Machine-learning estimates, not calculations

* monoclinic hafnium dioxide [P21/c], B(Hf)–Zr(Hf) complex: ML-estimated HSE (remark: shallow levels aren't counted) transition level above valence band (-2/-3) 5.46 eV